Estimates, from a fitted model

For each compound: ML-estimated band gap [eV]; ML-estimated formation enthalpy [eV/atom]; ML-estimated Debye temperature [K]; ML-estimated modulus of compression [GPa]
K0.4Ag0.6NaSi2O5 = 4.41, -2.62, 421, 58
SrCu0.9Pd0.1SeF = 2.53, -2.22, 273, 68
K5TlO4 (space group No. 137) = 2.26, -1.33, 248, 37.9
DyBr0.25Cl0.75O = 5.56, -3.41, 273, 63
Na0.08Li1.92Se (space group No. 225) = 3.77, -1.43, 376, 34.0
La0.2Eu1.8O2Se (space group No. 164) = 1.73, -2.99, 284, 100
BaCu0.6Ag1.4GeSe4 = 1.71, -0.82, 186, 40.9
Ba2MgWS6 = 1.64, -1.58, 268, 57
SmNbTe3S = 0.54, -1.09, 192, 44.6
K2AgSnTe4 = 0.89, -0.62, 141, 16.5
Tl10Cd3Cl16 = 3.64, -1.15, 135, 20.2
Sb2Se0.74S2.26 (space group No. 62) = 1.48, -0.28, 204, 28.5
Ca3Ge2H6O10 = 5.50, -2.07, 458, 67
WS1.1Te0.9 (space group No. 187) = 1.39, -0.52, 214, 53
AlAuTe2 = 1.62, -0.39, 174, 51
Ag2CaSiSe4 = 1.67, -0.81, 180, 44.9